Compound; Functional; Remark; Static k value
amorphous Ge23Ga14Te63; ML-r²SCAN; a learned potential made the glass; 22.7
amorphous Si49Ca32P13B6 oxide; ML-r²SCAN; a learned potential made the glass; 6.66
a-Si0.46Ge0.35B0.19; ML-r²SCAN; a learned potential made the glass; 18.2
a-Se0.51Si0.31Te0.18; ML-r²SCAN; a learned potential made the glass; 6.86
amorphous indium gallium zinc oxide (Ga/(In+Ga+Zn) = 0.38, Zn/(In+Ga+Zn) = 0.11); ML-r²SCAN; a learned potential made the glass; 14.3
amorphous Si90Mg10 oxynitride with 43% N; ML-r²SCAN; a learned potential made the glass; 6.50
amorphous Sn53Ga28Al19 oxide; ML-r²SCAN; a learned potential made the glass; 12.9
a-P0.41Si0.39Ge0.2O2.21; ML-r²SCAN; a learned potential made the glass; 4.79